{"formula": "Pm₂TiPdO₇", "sg": "P1̄, no. 2", "case": "temp. 300 K", "xc": "ML-r2SCAN+rVV10", "κ_L (isotopically pure) [W/(m K)]": 3.6}